Approximate values from a learned model for known or invented materials.

crystal	symmetry	method	result
tetragonal NbNa2F6	P4_2/mnm	ML-hybrid DFT (HSE06)	electronic permittivity 1.96
orthorhombic Zr2MoO12P2	Pbcn	ML-DFT (r2SCAN)	electronic permittivity by r2SCAN 3.03
orthorhombic Ta2Rb3Cs3S8	Pnma	ML-hybrid DFT (HSE06)	electronic permittivity 3.38
monoclinic EuI2	P2_1/c	ML-hybrid DFT (HSE06)	electronic permittivity 4.02
orthorhombic WCa2O4	Pbca	ML-hybrid DFT (HSE06)	electronic permittivity 4.62
tetragonal MgLi6O4	P4_2/nmc	ML-hybrid DFT (HSE06)	electronic permittivity 2.71
orthorhombic Gd2HgHO3	Immm	ML-r2SCAN+U and HSE06	electronic permittivity 5.21
monoclinic Pd3Li2Rb4Cl12	P2_1	ML-hybrid DFT (HSE06)	electronic permittivity 2.94
pyrostilpnite Ag3SbS3	-	ML-hybrid DFT (HSE06)	electronic permittivity 7.38
monoclinic HfLu2O5	P2_1/c	ML-hybrid DFT (HSE06)	electronic permittivity 3.86
rhombohedral K4Ge2Si3O12	R-3c	ML-hybrid DFT (HSE06)	electronic permittivity 2.68
RbCoO2	Pna21	ML-HSE06, on the structure from r2SCAN+U	electronic permittivity 3.78